Estimates, from a fitted model

For each compound: ML-estimated bandgap [electron volts]; ML-estimated thermal conductivity [W/(m K)]; ML-estimated bulk modulus K [GPa]; ML-estimated atomic volume [Å³]
HfMnN₂ = 1.63, 8.7, 190, 11.32
Tl₂In₂SeO₃ (C2/c, No. 15) = 1.95, 1.40, 45, 20.6
NaNdSnS₄ = 2.45, 1.18, 35, 24.9
Ba₄ZrRu₃O₁₂ = 0.52, 1.33, 140, 13.89
InSiAgSe₄ = 2.17, 0.75, 37, 25.5
Tl₈Ce₂I₁₈O₅₃ = 3.08, 0.85, 28, 17.04
Cs₂Cd₃I₈ = 3.29, 0.327, 11, 43.5
Sr3Al6Ge2S16 = 3.57, 1.09, 43, 22.3
Au(IO₃)₃ = 2.43, 1.32, 29, 15.42
Na₂SnAs₂ = 1.05, 1.65, 28, 26.3
BiSe0.95S0.05Br = 1.56, 0.69, 25, 28.8
BaGa₃.₈₅In₀.₁₅Se₇ = 2.70, 0.59, 40, 26.1
TlNdSnS₄ = 1.93, 0.76, 36, 25.8
Tl0.93In0.9Sn0.07Se2 = 1.56, 0.468, 25, 28.0
K2H2SeO5 (P21) = 5.31, 1.11, 22, 14.66
Al0.95Ga0.05SiAgO4 = 4.43, 2.03, 90, 13.73
CaNd₂Cu₂O₆ = 1.58, 3.18, 120, 12.61
Mn0.68Cd2.32TeO6 = 2.32, 2.50, 140, 12.44
Cs₂AgBiI₀.₂₄Br₅.₇₆ = 2.18, 0.322, 23, 36.5
CdSnH2S4 = 2.79, 1.91, 25, 21.0
LiGdMg₃CdTe₆ = 2.07, 1.01, 37, 31.0
Rb0.5K0.5SmGeSe4 = 2.19, 0.81, 24, 29.3
La₂H₁₂C₄N₈O = 4.85, 2.03, 28, 10.64
Na₄MgSi₁.₆Ge₀.₄Se₆ (C2, No. 5) = 2.74, 0.70, 30, 24.2
Cs₄Nb₃SbSe₆.₇₂S₀.₂₈ = 1.05, 0.54, 23, 33.2
Ba₂Mg₂SnP₂O₁₁ = 5.07, 1.87, 90, 13.36
BaAg₂I₄ = 3.36, 0.228, 16, 37.3
Zr₃CuAl₆S₁₆ = 1.97, 2.08, 65, 19.93
Li₂AgAs = 0.90, 2.29, 54, 16.04
RbTiP0.2As0.8O5 = 3.26, 1.96, 80, 14.60
Ca₂FeBrO₃ = 2.17, 4.55, 78, 15.35
Sm₀.₇₈Sr₀.₂₂MnO₃ = 1.31, 3.09, 170, 11.64